Surrogate-model predictions

## TiN(100) (Fm-3m) on a TlInSe2(211) (I4/mcm) substrate
ML-estimated r2SCAN+rVV10 results
remark: this method failed a lab check: work of separation
ideal work of separation: 0.69 J m-2

## K(110) on TiSi-ended Ti5Si3(10−11) (Mn5Si3 structure)
ML-estimated r2SCAN+rVV10 results
remark: this method has passed no lab check, and failed one on pairs that react
ideal work of separation: 0.94 J m-2

## Nb3S4(10-10) (P6_3/m) on a LaH2(110) (Fm-3m) substrate
ML-estimated r2SCAN+rVV10 results
ideal work of separation: 1.56 J m-2

## ThTe(110) (Pm-3m) on a PbSe(110) (Fm-3m) substrate
ML-estimated r2SCAN+rVV10 results
remark: this method failed a lab check: work of separation
ideal work of separation: 1.16 J m-2

## NbPd3(001) (I4/mmm) on an Os(10-10) (P6_3/mmc) substrate
ML-estimated r2SCAN+rVV10 results
ideal work of separation: 5.92 J m-2

## Zr5Al3C(0001) (P6_3/mcm) on a HoRh(111) (Pm-3m) substrate
ML-estimated r2SCAN+rVV10 results
ideal work of separation: 3.95 J m-2

## CaAg(010) (Cmcm) on a TaP(001) (I4_1md) substrate
ML-estimated r2SCAN+rVV10 results
ideal work of separation: 2.25 J m-2

## WSi2(001) (I4/mmm) on a V8N(100) (P4_2/mnm) substrate
ML-estimated r2SCAN+rVV10 results
ideal work of separation: 4.99 J m-2

## NbSi2(0001) (P6_222) on a CuS(0001) (P6_3/mmc) substrate
ML-estimated r2SCAN+rVV10 results
ideal work of separation: 2.05 J m-2

## Cmcm NbB(001) on R3c BiFeO3(11-20)
ML-estimated r2SCAN+rVV10 results
remark: this method failed a lab check: work of separation
ideal work of separation: 2.98 J m-2

## TiSb2(112) (I4/mcm) on a ZnF2(101) (P4_2/mnm) substrate
ML-estimated r2SCAN+rVV10 results
remark: this method failed a lab check: work of separation
ideal work of separation: 1.17 J m-2

## LaMg2(100) (Fd-3m) on a NdZn(111) (Pm-3m) substrate
ML-estimated r2SCAN+rVV10 results
ideal work of separation: 2.09 J m-2

## FePt(001) (P4/mmm) on a TiSb2(110) (I4/mcm) substrate
ML-estimated r2SCAN+rVV10 results
ideal work of separation: 3.51 J m-2

## I4/mmm NbGa3(001) on Pna21 ZnGeN2(100)
ML-estimated r2SCAN+rVV10 results
remark: this method failed a lab check: work of separation
ideal work of separation: 2.25 J m-2

## CaZrO3(010) (Pnma) on a SiSe2(110) (Ibam) substrate
ML-estimated r2SCAN+rVV10 results
ideal work of separation: 0.41 J m-2

## Pm-3m PaIr3(100) on 4H SiC(11-20)
ML-estimated r2SCAN+rVV10 results
remark: this method failed a lab check: work of separation
ideal work of separation: 3.82 J m-2

## Cu3NbS4(100) (P-43m) on a PrAlO3(01-12) (R-3c) substrate
ML-estimated r2SCAN+rVV10 results
ideal work of separation: 1.25 J m-2

## Co2FeSi(110) (Fm-3m) on a CuCl(110) (F-43m) substrate
ML-estimated r2SCAN+rVV10 results
remark: this method failed a lab check: work of separation
ideal work of separation: 1.58 J m-2

## Mg(0001) (P6_3/mmc) on a TmAu(111) (Pm-3m) substrate
ML-estimated r2SCAN+rVV10 results
ideal work of separation: 1.77 J m-2

## Im-3m W(100) on Fd-3m Ge(100)
ML-estimated r2SCAN+rVV10 results
remark: this method failed a lab check: work of separation
ideal work of separation: 3.59 J m-2

## P-6m2 MoP(10-11) on P63/mcm Y5Si3(10-10)
ML-estimated r2SCAN+rVV10 results
ideal work of separation: 3.48 J m-2

## W(110) (Im-3m) on a Nb5Se4(110) (I4/m) substrate
ML-estimated r2SCAN+rVV10 results
ideal work of separation: 2.5 J m-2

## Ni(001)/KBr(001) interface
ML-estimated r2SCAN+rVV10 results
remark: this method failed a lab check: a work of adhesion's change between two substrates
ideal work of separation: 0.53 J m-2

## NdHg(110) (Pm-3m) on an In(110) (I4/mmm) substrate
ML-estimated r2SCAN+rVV10 results
ideal work of separation: 1.52 J m-2